# Properties predicted by machine learning for real and hypothetical materials (not calculations)

At the ML-hybrid DFT (HSE06) level, amorphous Si42Al29Ta29 oxynitride with 5% N (remark: a learned potential made the glass) shows an estimated electronic band gap taking tail states into account of 4.4 eV.
At the ML-DFT (r2SCAN) level, a stack with a mixed oxide of tungsten (75%) and barium (25%) between amorphous SiO$_2$ and amorphous HfO$_2$ (remark: a learned potential made the glass; this method failed a lab check; the HfO2 is largely crystalline) shows a ΔV$_{th}$ of -0.63 V.
At the ML-DFT (r2SCAN) level, a neutral Sr vacancy in cubic Sr$_6$PbO$_8$ in Fm$\bar{3}$m, #225 (Sr-rich) shows a formation enthalpy of 8.8 eV.
According to ML-r2SCAN+rVV10, the tetragonal SnO$_2$ (100)/cubic Ge (110) interface, coincidence cell 2 (remark: this method failed a lab check) has a work of interfacial separation of 1.5 J m⁻².
According to ML-r2SCAN+U, orthorhombic K$_8$Mg$_3$Ta$_6$Nb$_3$Te$_3$O$_{38}$ in Pmm2, #25 (remark: without LO-TO splitting) has a maximum zone-center phonon frequency (no LO-TO splitting) of 885 cm-1.
According to ML-DFT (r2SCAN), Pt and Zr on each other's sites in ZrPt2Au in I4/mmm (charge: 0) has a defect formation energy E$_{form}$ of a closely spaced antisite pair of 3.0 eV.
At the ML-r2SCAN+U and HSE06 level, rhombohedral Cd$_5$Ni$_3$O$_8$ in R$\bar{3}$m, #166 shows a high-frequency dielectric constant ε$_∞$ of 5.1.
At the ML-r2SCAN+rVV10 level, Tl2MgTe2 in P-3m1 shows a compression modulus of 27 GPa.
According to ML-DFT (r2SCAN), cubic ScIrPdGa(100) surface in F$\bar{4}$3m, #216 has a work function Φ of 4.1 eV.
At the ML-DFT (r2SCAN) level, monoclinic strontium metaniobate in C2/c, #15 shows a r2SCAN high-frequency relative permittivity of 4.5.
According to ML-r2SCAN+rVV10, the Nb (110)/1L-MoTe$_2$ contact has an unrelaxed interfacial cleavage energy of 1.5 J m⁻².
At the ML-DFT (r2SCAN) level, orthorhombic Sr$_2$AuGa$_5$ in Cmcm, #63 shows a compression modulus of 56 GPa.
At the ML-DFT (r2SCAN) level, rhombohedral Pb$_7$ZnZr$_8$O$_{24}$ in R32, #155 shows an electron effective mass of 0.8 m0.
According to ML-r2SCAN+rVV10, Zn4(BH4)(BO3)2F in P2 has an E$_f$ of -1.6 eV per atom.
At the ML-r2SCAN+rVV10 level, the rock-salt LiF (100)/tetragonal Ca$_4$Sb$_2$O (001) interface, coincidence cell 2 (remark: this method failed a lab check) shows a work of interfacial separation of 0.3 J m⁻².
According to ML-DFT (r2SCAN), Co2Si2AgMo3 in Ima2 has a compression modulus of 221 GPa.